# Machine-learning estimates for materials that may not exist (not simulated directly)

ML-HSE06 run on Ba3PAs (space group Pnma) finished: electronic polarizability α_e = 31.5 Å³ per formula unit
ML-HSE06 run on monoclinic Ni2As2O7 (space group #12) finished: electronic polarizability α_e = 13.7 Å³ per formula unit
ML-r2SCAN and r2SCAN+rVV10 run on orthorhombic Cs3Tm3AlAg5S10 (space group #19) finished: electronic polarizability α_e = 66.7 Å³ per formula unit
ML-HSE06 run on tetragonal AmOI (space group #129) finished: electronic polarizability α_e = 9.7 Å³ per formula unit
ML-HSE06 run on orthorhombic GeSrSe (space group #19) finished: electronic polarizability α_e = 16.3 Å³ per formula unit
ML-HSE06 run on rhombohedral Y2LaInSe6 (space group #146) finished: electronic polarizability α_e = 44.7 Å³ per formula unit
ML-HSE06 run on triclinic Na3B9Pb2O17 (space group #1) finished: electronic polarizability α_e = 30.5 Å³ per formula unit
ML-HSE06 run on orthorhombic CaAl2O4 (space group #33) finished: electronic polarizability α_e = 7.5 Å³ per formula unit